Values estimated by a neural network for known or invented materials

ML-RPBE run on Na3Co7B2 (0001) in P63/mmc finished: RPBE Ead(OOH) = 2.72 eV
ML-r2SCAN meta-GGA run on Ti3Au/SiGe(100) interface finished: γ_int = 0.05 J/m^2